Approximate values from a learned model for real and hypothetical materials (not calculations).

Task: estimate the ML-r2SCAN+rVV10 result for C4H10N2O10Zn [C2/c, monoclinic].
Answer: conduction-band effective mass 10.5 m_0

Task: estimate the ML-r2SCAN+rVV10 result for Cs4I3Br [Cmmm, orthorhombic].
Answer: conduction-band effective mass 0.38 m_0

Q: What does ML-r2SCAN+rVV10 give for Si6H18Cl2MnN18O4 [P3, trigonal]?
A: The conduction-band effective mass is 2.9 m_0.

Q: What does ML-r2SCAN+U give for Rb2MnW3O12 [R-3m, rhombohedral]?
A: The conduction-band effective mass is 1.17 m_0.

Q: What does ML-r2SCAN+rVV10 give for C16H16FNS3 [Cmm2, orthorhombic]?
A: The conduction-band effective mass is 5.2 m_0.

Task: estimate the ML-r²SCAN result for Be2OsH6 [Fm-3m].
Answer: conduction-band effective mass 0.56 m_0

Task: estimate the ML-r²SCAN result for AcCe2Mn3Sb3O3 [P-1, triclinic].
Answer: conduction-band effective mass 2.34 m_0

Task: estimate the ML-r2SCAN+U result for CuMgF4 [C2/m].
Answer: conduction-band effective mass 21.2 m_0

Task: estimate the ML-r²SCAN result for Mg3P2 [P42/nmc, tetragonal].
Answer: conduction-band effective mass 0.37 m_0

Q: What does ML-r2SCAN+rVV10 give for BaCO3·H2O [Ama2, orthorhombic]?
A: The conduction-band effective mass is 1.17 m_0.

Task: estimate the ML-r2SCAN+U result for Al4Si13O32 [P1].
Answer: conduction-band effective mass 0.57 m_0

Q: What does ML-r2SCAN+U give for TaNiMo3O9 [P21/c, monoclinic]?
A: The conduction-band effective mass is 5.5 m_0.